# Surrogate-model predictions for possibly hypothetical materials (not first-principles results)

compound  method  remark  ideal work of separation [J/m²]
R-3m SrCN2(11-20)/Cmce P(010) stack  ML-r2SCAN+rVV10  this method failed a lab check  0.35
Pm-3m VRh3(110)/P6/mmm HfB2(11-20) stack  ML-r2SCAN+rVV10  this method failed a lab check  5.21
Fm-3m Na2Te(111)/R-3 CaSnO3(01-12) stack  ML-r2SCAN+rVV10  this method failed a lab check  0.67
I41/amd Sn(100)/R-3m Sb2Te2Se(0001) stack  ML-r2SCAN+rVV10  this method failed a lab check  0.40